## VOBr2 homobilayer
ML-r2SCAN+rVV10 results
remark: this method failed a lab check
work of separation: 0.235 J/m²

## bilayer Cu3Te2O6I2
ML-r2SCAN+rVV10 results
remark: this method failed a lab check
work of separation: 0.266 J/m²

## NbFeS4 homobilayer
ML-r2SCAN+rVV10 results
remark: this method failed a lab check
work of separation: 0.353 J/m²

## bilayer AgSb2S4
ML-r2SCAN+rVV10 results
remark: this method failed a lab check
work of separation: 0.398 J/m²